Crystal	Functional	Remark	Result
Pd3P on top of Si(001), with segregated Be	ML-r²SCAN	-	energy per unit interface area 0.22 J m⁻²
trigonal Pr2O3(0001)/hexagonal InN(10-10) heterostructure	ML-r2SCAN+rVV10 with HSE06 band edges	4f levels left out	valence band offset (Pr2O3 relative to InN) -1.31 eV